Calculated results with some random noise added

When the 1NN complex of one Sc atom in place of a host Si atom with S substituting for C in 4H-SiC (space group P63mc) is calculated with approximate HSE06, the Fermi-level-dependent binding energy at the valence band's top is 1.4 eV.

We ran approximate HSE06 on one Sb atom in place of a host Si atom immediately neighbouring the As-on-Si substitution in diamond cubic Si (space group Fd-3m) and found that its binding energy for E_F pinned at mid-gap is -0.22 eV.